Values estimated by a neural network for materials that may not exist.

amorphous Hf81La19 oxynitride with 41% N | ML-DFT (r2SCAN) (remark: a learned potential made the glass) | static dielectric constant: 24.3
monolayer GeSe on Bi(0001) | ML-r2SCAN+rVV10 with HSE06 band edges (remark: this method failed a lab check) | electron barrier: 0.96 eV
Nb2O10SbTa [P21/c] | ML-DFT (r2SCAN) | shear modulus: 79 GPa
Pd5B2 on InGaAs2(001) | ML-DFT (r2SCAN) | interface energy: 0.58 J/m²